A fitted model's guesses

Compound	Space group	Functional	Resistivity at 300 K [μΩ cm]
orthorhombic TlV3Cu9Po2	Pnma, orthorhombic	ML-r²SCAN	80
rhombohedral ZrNbC2	R-3m, rhombohedral	ML-r²SCAN	22.2
hexagonal Y2In2PtBr	P-62m, hexagonal	ML-r²SCAN	62
InGe2	Pmn21	ML-r²SCAN	33.4
orthorhombic La2Ti2AlSnC	Aea2, orthorhombic	ML-r²SCAN	126
tetragonal BaZn2Si2	I4/mmm, tetragonal	ML-PBEsol	21.8
NaSc2Zn4Al	P42/mnm	ML-r²SCAN	24.6
NbMg2Ag	Fm-3m	ML-r²SCAN	22.1
AsNi2Te2	Pnma	ML-r²SCAN	39.4
Nb6Si2B	C2/m	ML-r²SCAN	30.3
triclinic Sr2Th3ReC10	P-1, triclinic	ML-r²SCAN	86
hexagonal AcHg2	P6/mmm, hexagonal	ML-r²SCAN	47
AuGe32Si31	P-43m	ML-r²SCAN	71
rhombohedral ordered Ti2Al8.5Ga8.5V2As3	R3m, rhombohedral	ML-PBEsol	54
tetragonal GdMn2P2	I4/mmm, tetragonal	ML-PBEsol	61
Sc4Mn3FeSn3Te5	P3m1	ML-r²SCAN	100